ML-HSE06 predicts that RbInAl2Cl8 (space group P21) has an estimated bandgap energy of 5.27 eV. ML-HSE06 predicts that rhombohedral K2AgBiF6 (space group R-3) has an estimated bandgap energy of 4.57 eV. ML-HSE06 predicts that Sr4ZnAs2Br4 (space group I-4) has an estimated bandgap energy of 2.25 eV. ML-HSE06 gives orthorhombic MgBeAl2O4F2 (space group Pnma) an estimated bandgap energy of 8.01 eV. an ML model of an optimally tuned hybrid with spin-orbit coupling predicts that monoclinic PdSO3 (space group C2/m) has an estimated bandgap energy of 2.89 eV. ML-HSE06 predicts that trigonal Hf3Ni2Si4 (space group P3m1) has an estimated bandgap energy of 0.00 eV. ML-HSE06 gives Rb3Ag2VBr9 (space group P-3m1) an estimated bandgap energy of 0.00 eV. ML-HSE06 predicts that rhombohedral BaZn2NiAs6 (space group R-3m) has an estimated bandgap energy of 0.00 eV. ML-HSE06 gives hexagonal ordered In0.125Ga0.875As (space group P-6) an estimated bandgap energy of 1.09 eV. ML-HSE06 predicts that cubic ErY3O6 (space group Ia-3) (remark: 4f levels left out) has an estimated bandgap energy of 5.53 eV. ML-HSE06 gives Cu2CdSiS4 (space group I-42m) an estimated bandgap energy of 2.29 eV. ML-HSE06 predicts that rhombohedral Cs2AgSc3F12 (space group R-3m) has an estimated bandgap energy of 5.67 eV. ML-HSE06 predicts that triclinic C10H6O2N2F6 (space group P-1) has an estimated bandgap energy of 4.00 eV. ML-HSE06 predicts that hexagonal K3As (space group P6_3/mmc) has an estimated bandgap energy of 0.63 eV. ML-HSE06 gives tetragonal Ca3MgAl2Co6Ge8 (space group P-42m) an estimated bandgap energy of 0.00 eV. ML-HSE06 gives Ni4HfTiO8 (space group Pnnm) an estimated bandgap energy of 3.60 eV.